# Values estimated by a neural network for known or invented materials

formula  theory  remark  formation energy [eV per atom]
amorphous Ca$_{22.1}$Si$_{21.2}$O$_{40.8}$N$_{15.9}$  ML-r²SCAN+rVV10  a learned potential made the glass  -2.68
amorphous (Hf$_{0.78}$Te$_{0.22}$)O$_{2}$  ML-r²SCAN+rVV10  a learned potential made the glass  -3.13
amorphous Ga11Se57Te32  ML-r²SCAN+rVV10  a learned potential made the glass  -0.08
amorphous N20C48Si22H10 at 2.848 g/cm³  ML-r²SCAN+rVV10  a learned potential made the glass  -0.07
amorphous W74Cu20Na6 at 2.483 g/cm³  ML-r²SCAN+rVV10  a learned potential made the glass  0.57
amorphous titanium-zirconium-silicon (51 at.% Ti, 34 at.% Zr and 15 at.% Si)  ML-DFT-r2SCAN  a learned potential made the glass  -0.17
amorphous germanium-phosphorus-tellurium-sulfur (37 at.% Ge, 4 at.% P, 23 at.% Te and 36 at.% S)  ML-r²SCAN+rVV10  a learned potential made the glass  -0.11
amorphous Si$_{16.1}$Al$_{14.6}$Ca$_{7.7}$O$_{61.7}$  ML-r²SCAN+rVV10  a learned potential made the glass  -3.16
amorphous Y$_{12.7}$Ti$_{11}$Nb$_{8.6}$La$_{2.1}$O$_{65.6}$  ML-r²SCAN+rVV10  a learned potential made the glass  -3.46
amorphous aluminum-tellurium-selenium (5 at.% Al, 29 at.% Te and 66 at.% Se)  ML-r²SCAN+rVV10  a learned potential made the glass  0.01
amorphous Si$_{31.3}$Zn$_{3.1}$O$_{65.6}$  ML-r²SCAN+rVV10  a learned potential made the glass  -2.88
amorphous Al$_{26.8}$Zr$_{8}$Hf$_{5}$Ta$_{2.1}$O$_{31.4}$N$_{26.7}$  ML-r²SCAN+rVV10  a learned potential made the glass  -2.42
amorphous titanium-antimony-selenium (23 at.% Ti, 33 at.% Sb and 44 at.% Se)  ML-r²SCAN+rVV10  a learned potential made the glass  -0.51
amorphous Ga$_{17.5}$Zn$_{13.7}$Al$_{11.5}$O$_{57.3}$  ML-r²SCAN+rVV10  a learned potential made the glass  -2.23
amorphous barium-germanium-sulfur (49 at.% Ba, 15 at.% Ge and 36 at.% S)  ML-r²SCAN+rVV10  a learned potential made the glass  -1.56
amorphous Zr$_{23.4}$Mg$_{14.9}$O$_{61.7}$  ML-r²SCAN+rVV10  a learned potential made the glass  -3.43
amorphous Zr$_{17.7}$Ga$_{12.4}$Ti$_{5.3}$O$_{64.6}$  ML-r²SCAN+rVV10  a learned potential made the glass  -3.10
amorphous Si$_{17.2}$Mg$_{8}$Zr$_{8}$Al$_{3.3}$O$_{63.4}$  ML-r²SCAN+rVV10  a learned potential made the glass  -3.14
amorphous Zn$_{22.3}$Al$_{18.2}$Sr$_{5}$O$_{54.5}$  ML-r²SCAN+rVV10  a learned potential made the glass  -2.49
amorphous Si$_{27.3}$Sr$_{4.6}$Y$_{3.5}$O$_{64.5}$  ML-r²SCAN+rVV10  a learned potential made the glass  -3.12
amorphous cobalt-phosphorus-carbon (73 at.% Co, 20 at.% P and 7 at.% C)  ML-DFT-r2SCAN  a learned potential made the glass  -0.04
amorphous Sc72Ge28 oxide  ML-r²SCAN+rVV10  a learned potential made the glass  -3.16
amorphous Si38Ba35B27 oxynitride with 28% N  ML-r²SCAN+rVV10  a learned potential made the glass  -2.49
amorphous silicon-oxygen-hydrogen (66 at.% Si, 11 at.% O and 23 at.% H, 2.349 g/cc)  ML-r²SCAN+rVV10  a learned potential made the glass  -0.22